Learned estimates of DFT results (not first-principles results):

crystal  space group  case  method  remark  result
NaY2AsO6  P2_1/c, #14  -  ML-PBEsol+U  -  electronic permittivity 4.0
BiAs3(PO4)6  R3, #146  -  ML-r²SCAN  -  hole mass 6 m_e
junction between AlAs0.9375Sb0.0625 and Al0.25Ga0.75As0.8125Sb0.1875, coherently strained to (001)-oriented InP  -  -  ML-HSE06+SOC  this method failed a lab check  hole barrier from the first layer into the second -0.5 eV
junction between BaZrO3 and SrZr0.25Ti0.75O3, coherently strained to (001)-oriented LaAlO3  -  -  an ML model of a dielectric-dependent hybrid+SOC  this method failed a lab check  electron barrier from the first layer into the second -1.1 eV
Cu2CdGeSe4  I-4  (101) surface  an ML model of the study of adsorption in HSE06 (starting from r²SCAN+rVV10's structures)  -  adsorption energy of S by HSE06 0.5 eV
junction between In0.75Ga0.25As0.5Sb0.5 and In0.375Al0.625As0.8125Sb0.1875, coherently strained to (001)-oriented InP  -  -  ML-HSE06+SOC  this method failed a lab check  hole barrier from the first layer into the second 0.7 eV
Ba2InAsTe2(010)  Pmn2_1, #31  -  ML-r²SCAN  -  surface energy 0.3 J/m2
tetragonal Sn(100)/P2MoO8(010) (Cmm2) interface  -  -  ML-r²SCAN+rVV10  this method failed a lab check  work of separation 0.9 J/m²
Li2CrGe(P2O7)2  P1, #1  -  ML-r²SCAN+U  -  hole mass 19 m_e
amorphous Si-H-C (22 at.% H and 4 at.% C, balance Si, 2.505 g/cm3)  -  -  ML-r²SCAN+rVV10  a learned potential made the glass  Young's modulus 122 GPa
SrPb3S4  P4/mmm  -  ML-r²SCAN+rVV10  without LO-TO splitting  highest zone-center phonon frequency 221 cm-1
Ca2N contact to monolayer antimonene  -  -  ML-r²SCAN+rVV10  -  unrelaxed work of separation 1.8 J/m²
MgCu(CO3)F2  Pbcm, #57  neutral vacant Mg site, Mg-rich  ML-r²SCAN  -  formation energy 9.3 eV
Sn5Mg2O8  I4/mmm  -  ML-HSE06  -  electronic permittivity 5.1
junction between In0.9375Ga0.0625Sb and In0.75Ga0.25Sb, coherently strained to (001)-oriented In0.6875Al0.3125As  -  -  ML-HSE06+SOC  this method failed a lab check  electron barrier from the first layer into the second 0.1 eV
GaRu(PO4)2  P-1, #2  -  ML-r²SCAN  -  hole mass 10 m_e
Rb3InBi2  Ibam, #72  H interstitial  an ML model of the study of a defect (r²SCAN+rVV10, against HSE06's band edges)  further charges may be stable  defect's formation energy in mid-gap, under the growth that favours it 1.0 eV
Nb2CS2 contact to monolayer MoSSe (S side down)  -  -  ML-r²SCAN+rVV10 with HSE06 band edges  this method failed a lab check  electron barrier 1.2 eV
Cu3In2GaSe6  C2  Mn on Cu's site  an ML model of the study of a defect (r²SCAN, against HSE06's band edges)  further charges may be stable  defect's formation energy in mid-gap, under the growth that favours it 0.0 eV
CrCoAlC  P-3m1  -  ML-r²SCAN  -  bulk modulus 186 GPa
BaMo2S3  P-1  Br on S's site  ML-r²SCAN+rVV10 with HSE06 band edges  further charges may be stable  transition level above valence band (+1/0) 1.2 eV
Pd2PtHg5Te(001)  P-4m2, #115  -  ML-r²SCAN+rVV10  -  surface energy 0.5 J/m2
AgZn2SbS4(110)  F-43m, #216  -  ML-r²SCAN  -  surface energy 0.3 J/m2
YAlO3(010) (orthorhombic perovskite type)/Ni(111) interface  -  -  ML-r²SCAN+rVV10  this method failed a lab check  work of separation 2.1 J/m²